Estimates from a network trained on simulations for possibly hypothetical materials.

Q: What does ML-r2SCAN give for Ca3Pt2Sb3 (space group Cmcm, orthorhombic)?
A: The interband imaginary permittivity ε″ at 5 eV is 7.09.

Q: What does ML-r2SCAN give for Ca2Pt4GaAl3 (space group P-4m2)?
A: The interband imaginary permittivity ε″ at 5 eV is 5.76.

Q: What does ML-r2SCAN give for Ag2InNb2 (space group P4/mbm)?
A: The interband imaginary permittivity ε″ at 5 eV is 8.45.

Q: What does ML-r2SCAN give for MgNiIn2 (space group Cmcm, orthorhombic)?
A: The interband imaginary permittivity ε″ at 5 eV is 4.71.

Q: What does ML-r2SCAN give for Sc2ZrRu (space group P4/mmm, tetragonal)?
A: The interband imaginary permittivity ε″ at 5 eV is 8.9.

Q: What does ML-r2SCAN give for Ti2CrFePd2Al2 (space group P-4m2, tetragonal)?
A: The interband imaginary permittivity ε″ at 5 eV is 9.3.

Task: estimate the ML-r²SCAN+rVV10 result for Ba6Ru2Cu (space group C2/m, monoclinic).
Answer: interband imaginary permittivity ε″ at 5 eV 2.48

Q: What does ML-r2SCAN give for YCa (space group Pnma, orthorhombic)?
A: The interband imaginary permittivity ε″ at 5 eV is 2.94.

Q: What does ML-r2SCAN give for Ca8Sm7Ge10 (space group Cmmm)?
A: The interband imaginary permittivity ε″ at 5 eV is 7.51.

Task: estimate the ML-r2SCAN result for Zr3ZnGa3 (space group C2/m, monoclinic).
Answer: interband imaginary permittivity ε″ at 5 eV 11.6

Task: estimate the ML-r2SCAN result for Ta2Ti3La (space group P4/mmm, tetragonal).
Answer: interband imaginary permittivity ε″ at 5 eV 9.9

Task: estimate the ML-r2SCAN result for ScMg8Pt6 (space group R-3, rhombohedral).
Answer: interband imaginary permittivity ε″ at 5 eV 4.78

Q: What does ML-r2SCAN give for Y2Fe2In (space group Cmmm, orthorhombic)?
A: The interband imaginary permittivity ε″ at 5 eV is 6.03.

Task: estimate the ML-r2SCAN result for Sc3CuSi2 (space group C2/m, monoclinic).
Answer: interband imaginary permittivity ε″ at 5 eV 9.5

Q: What does ML-r2SCAN give for Sc8P3Te4Se (space group R-3m, rhombohedral)?
A: The interband imaginary permittivity ε″ at 5 eV is 9.2.

Q: What does ML-r2SCAN give for Mg7Zr11AlPd8Rh7 (space group F-43m, cubic)?
A: The interband imaginary permittivity ε″ at 5 eV is 10.1.